compound, symmetry, system, method, remark, result
ScAuTe2, Ibam, -, ML-r²SCAN+rVV10, -, F_vib(100 K) 11.2 meV atom⁻¹
CaPd(BO3)2, R-3, -, ML-r²SCAN, -, highest zone-centre LO frequency 1347 cm⁻¹
Sr4As2S, C2, -, ML-r²SCAN+rVV10 and r²SCAN, -, highest thickness-shear piezoelectric coupling K² 3.3 %
Ni(001)–zinc blende-structured BN(110) interface, -, -, ML-r²SCAN+rVV10, -, equilibrium interfacial distance d_0 1.75 Å
YIr2Ga2, P4/nmm, -, ML-r²SCAN, -, ρλ figure of merit along the worst transport axis 27.1 ×10⁻¹⁶ Ω m²
Nb5Ni4, C2/m, -, ML-r²SCAN, -, D(E_F) 0.91 per eV per atom
Sc8Sb3V3S, R-3m, -, ML-r²SCAN, -, K 80 GPa
Cd3In2Si3Ag6Po12S3, P-1, -, ML-HSE06+D3, -, predicted minimum direct band gap 0.86 eV
Zn10As6O24Se, P-3, at 300 K, ML-r²SCAN, -, median group speed of heat-conducting phonon modes 2.34 km s⁻¹
Mg3CuP2Se2, P-1, -, ML-HSE, -, optical anisotropy Δn 0.195
Al7Te10, R32, -, ML-r²SCAN+rVV10, -, maximum phonon frequency 384 cm⁻¹
CoYSiC, P4/nmm, -, ML-r²SCAN, -, C_abs/V of a small sphere in water (400–700 nm) 16.9 μm²/μm³
MnNi7As2, I4/mmm, -, ML-r²SCAN, -, universal anisotropy factor A_U 0.70
BiAlTe, C2, neutral Te vacancy, ML-r²SCANh, -, total magnetic moment change ΔM upon vacancy formation -0.001 Bohr magnetons
CuYLa, I4mm, -, ML-r²SCAN, -, C_abs/V of a small sphere in water (400–700 nm) 22.7 μm²/μm³
Cs4Li2HfTiAg2Te8, C222, -, ML-r²SCAN+rVV10, -, energy separation between the two highest valence bands 0.220 eV
MgGa2Te4, I-42m, at 300 K, ML-r²SCAN+rVV10, -, C_V/V 1.25 MJ/(m³ K)
Co2RbTe2, I4/mmm, -, ML-r²SCAN, -, FM stabilisation energy against the most favourable competing order -11 meV per magnetic atom
Cu3BaO4, Pm-3n, -, ML-r²SCAN+U, -, density 6.63 g/cm3
VMg10O12, C2, -, ML-r²SCAN, -, highest zone-centre LO frequency 722 cm⁻¹
Pt6PdFe5, Cmmm, -, ML-r²SCAN, -, best-axis ρλ 10.0 ×10⁻¹⁶ Ω m²
LiBaB9O15, R3c, -, ML-r²SCAN, -, maximum polar LO phonon wavenumber 1583 cm⁻¹
ZrO2, P2_1/c, "germanium at the zirconium position, in the growth that favours it most", ML-r²SCAN with HSE06 band edges, further charges may be stable, energy of formation for net charge -1 with the electron chemical potential at the VBM 5.79 eV
MoTiB, P23, -, ML-r²SCAN, -, D(E_F) 0.581 per eV per atom